Estimates from a network trained on simulations (not calculations).

Ba3Ca4Pu3GeN10 (P21/c, No. 14) was studied in ML-r2SCAN, where its electronic permittivity equals 7.96.